Estimated by a model fitted to DFT

Crystal; Functional; Remark; Work of separation [J/m²]
Sr (10-10) on top of YB4 (001); ML-r²SCAN+rVV10; -; 3.48
Mo2N (100) on top of TaRu (111); ML-r²SCAN+rVV10; -; 4.35
Pm-3m BaNbO3(110) on P-3m1 Ti2O(10-10); ML-r²SCAN+rVV10; -; 2.8
LaNi2 (100) on top of Pa (110); ML-r²SCAN+rVV10; -; 3.52
Ir (111) deposited on rutile-type MgF2 (100); ML-r²SCAN+rVV10; this method failed a lab check: a work of adhesion's change between two substrates; 0.44
FePt (001) on top of MgB9N (10-11); ML-r²SCAN+rVV10; this method failed a lab check: work of separation; 3.86
ThGe (100) on top of PtSn (10-10); ML-r²SCAN+rVV10; -; 1.81
I-4 ZnGa2Se4(100) on R-3m CdCN2(01-12); ML-r²SCAN+rVV10; -; 0.24
R-3c AlF3(10-14) on Fd-3m MgAl2O4(110); ML-r²SCAN+rVV10; -; 1.48
Pnma SrIn2O4(001) on Pmc21 AlGaN2(110) [wurtzite (10-10)]; ML-r²SCAN+rVV10; -; 2.38
Mo2N (001) on top of BaCl2 (100); ML-r²SCAN+rVV10; this method failed a lab check: work of separation; 0.63
Sr2Ru3O10 (100) on top of YCo5 (0001); ML-r²SCAN+rVV10; -; 2.61
LaCuO3 (01-12) on top of ScGe (010); ML-r²SCAN+rVV10; -; 6.06
Pm-3m ScPt3(111) on Fm-3m Pd(110); ML-r²SCAN+rVV10; -; 3.47
ScGe2 (010) on top of PdS2 (001); ML-r²SCAN+rVV10; this method failed a lab check: work of separation; 1.42
P6/mmm HfB2(10-11) on P-4m2 InGaSb2(100) [zincblende (110)]; ML-r²SCAN+rVV10; this method failed a lab check: work of separation; 1.62
Pa (101) on top of RuAl2 (101); ML-r²SCAN+rVV10; this method failed a lab check: work of separation; 3.57
LaRh (001) on top of Ta2C (0001); ML-r²SCAN+rVV10; -; 3.24
R-3m Bi3Se4(0001) on P21/m ZrSe3(001); ML-r²SCAN+rVV10; this method failed a lab check: work of separation; 0.3
BP (110) on top of Ca3SnO (110); ML-r²SCAN+rVV10; -; 1.01
P63/mmc Cr2AlC(0001) on Fm-3m Pb(100); ML-r²SCAN+rVV10; -; 2.66
TiSi2 (010) [Cmcm] on top of Re (0001); ML-r²SCAN+rVV10; -; 5.05
FeNi3 (111) on top of Ni3Si (111); ML-r²SCAN+rVV10; -; 4.99
Pnma Sr2Sn(100) on I-42m NiSi3P4(100); ML-r²SCAN+rVV10; -; 1.63